{"compound": "Ca2TiGeO6", "space_group": "P21/c", "system": "(112) surface, from the bulk band edges", "method": "ML-r²SCAN", "IP [eV]": 7.20}
{"compound": "amorphous Hf54La29Mo17 oxynitride with 43% N", "method": "ML-r2SCAN with HSE06's shift", "remark": "a learned potential made the glass; this method failed a lab check", "estimated Tauc optical gap [eV]": 3.15}
{"compound": "La6Y4Te3O12", "space_group": "Cmm2", "method": "ML-r²SCAN", "remark": "without LO-TO splitting", "highest phonon wavenumber at q = 0 (without LO–TO splitting) [cm-1]": 604}
{"compound": "CuPtF6", "space_group": "P-1", "method": "ML-r²SCAN", "shear elastic modulus [GPa]": 22.2}
{"compound": "crystalline Zr3IrC4/HfO2, with 4.5 O/nm² at the interface", "method": "ML-r²SCAN", "remark": "a learned potential made the glass", "unrelaxed work of adhesion [J m-2]": 3.30}
{"compound": "Ru1 V3", "space_group": "#194", "system": "(0001) slab", "method": "ML-r²SCAN", "adsorption energy E_ads of H at the r2SCAN level [eV]": -1.07}
{"compound": "Ca7 O28 Ra1 V8", "space_group": "#12", "method": "ML-HSE06", "estimated band-gap energy [eV]": 4.91}
{"compound": "P21/c As2Se3(010) with a Fm-3m SrCl2(111) overlayer", "method": "ML-r2SCAN+rVV10 with HSE06 band edges", "VBO (SrCl2 relative to As2Se3) [eV]": -2.29}
{"compound": "Mo1 Na2 O4", "space_group": "#227", "system": "Na/Mo site exchange, charge: 0", "method": "ML-r2SCAN+U", "swap energy ΔE_swap for two nearby atoms [eV]": 5.67}
{"compound": "V impurity in Pt at T = 500 K", "method": "ML-r²SCAN", "grain boundary segregation free energy [eV]": -0.01}
{"compound": "Hf5Si3 on H-terminated diamond(110)", "method": "ML-r2SCAN with HSE06 band edges", "remark": "this method failed a lab check", "barrier height ΦBn [eV]": 4.89}
{"compound": "Ba1 O4 Y2", "space_group": "#40", "method": "ML-HSE06", "ε∞": 3.72}
{"compound": "Cd1 Cs2 F6 Yb1", "space_group": "#225", "method": "ML-r²SCAN", "estimated band-gap energy [eV]": 0.00}
{"compound": "BaHf0.5Ti0.5O3/Ba0.5Sr0.5TiO3 heterostructure on a (001) SrZrO3 substrate", "method": "an ML model of a dielectric-dependent hybrid + spin-orbit coupling", "remark": "this method failed a lab check", "CBO (Ba0.5Sr0.5TiO3 relative to BaHf0.5Ti0.5O3) [eV]": -0.69}
{"compound": "GaAs0.5Sb0.5/In0.5Ga0.5As0.3125P0.6875 heterostructure on a (001) In0.25Ga0.75As substrate", "method": "ML-HSE06 + spin-orbit coupling", "remark": "this method failed a lab check", "VBO (GaAs0.5Sb0.5 relative to In0.5Ga0.5As0.3125P0.6875) [eV]": 0.78}
{"compound": "Mg1 Sr2 Te3", "space_group": "#164", "method": "ML-r2SCAN+rVV10", "remark": "without LO-TO splitting", "highest phonon wavenumber at q = 0 (without LO–TO splitting) [cm-1]": 211}
{"compound": "Cu1 O3 Sn1", "space_group": "#57", "system": "(100) slab, from the bulk band edges", "method": "ML-HSE06", "IP [eV]": 7.61}
{"compound": "Ag2 Mg1 Mn2 O6", "space_group": "#148", "method": "ML-r2SCAN+U", "hole mass [m₀]": 2.80}
{"compound": "Al4 Au3 La2 Ti1", "space_group": "#129", "method": "ML-r²SCAN", "Drude plasma energy ħΩ_p [eV]": 3.06}
{"compound": "AlSb/In0.25Al0.75As0.875Sb0.125 on InP(001)", "method": "ML-HSE06 + spin-orbit coupling", "remark": "this method failed a lab check", "VBO (AlSb relative to In0.25Al0.75As0.875Sb0.125) [eV]": 0.66}
{"compound": "double perovskite Ca2ScSbO6", "system": "Sc-site Zr", "method": "ML-HSE06", "remark": "further charges may be stable", "transition level ε(0/-1) measured from the VBM [eV]": 5.13}
{"compound": "Cr1 Mn1 Si4", "space_group": "#22", "system": "Cr/Mn site exchange, charge: 0", "method": "ML-r²SCAN", "swap energy ΔE_swap for two nearby atoms [eV]": 0.13}
{"compound": "K2 O12 Sn1 Te3", "space_group": "#166", "method": "ML-r²SCAN", "hole mass [m₀]": 3.3}
{"compound": "In0.1875Al0.625Ga0.1875N/Al0.875Ga0.125N heterostructure on a (0001) GaN substrate", "method": "ML-HSE06 + spin-orbit coupling", "remark": "this method failed a lab check", "CBO (Al0.875Ga0.125N relative to In0.1875Al0.625Ga0.1875N) [eV]": 1.00}
{"compound": "a-In–Te–S (20 at.% In, 14 at.% Te and 66 at.% S)", "method": "ML-r2SCAN+rVV10", "remark": "a learned potential made the glass", "per-atom formation energy [eV atom⁻¹]": -0.23}
{"compound": "Ir(111)/YTaO4(010) interface", "method": "ML-r2SCAN+rVV10 with HSE06 band edges", "barrier height ΦBn [eV]": 1.60}
{"compound": "Al4 O7 Sr1", "space_group": "#15", "method": "ML-r²SCAN", "Tr(κL)/3 of the isotopically pure material at 300 K (BTE, r2SCAN functional) [W m⁻¹ K⁻¹]": 8.4}
{"compound": "In impurity in Mo at T = 650 K", "method": "ML-r²SCAN", "grain boundary segregation free energy [eV]": -0.92}
{"compound": "FrYbCl3", "space_group": "Pm-3m", "system": "(221) surface, from the bulk band edges", "method": "ML-HSE06", "IP [eV]": 4.17}
{"compound": "In7 Zr3", "space_group": "#65", "method": "ML-r²SCAN", "shear elastic modulus [GPa]": 48.2}
{"compound": "Hf6 O1 Zr3", "space_group": "#36", "system": "(100) slab", "method": "ML-r²SCAN", "surface energy σ [J m-2]": 1.98}
{"compound": "HfOs on GaAs(001)", "method": "ML-r²SCAN", "interfacial energy [J m-2]": 1.08}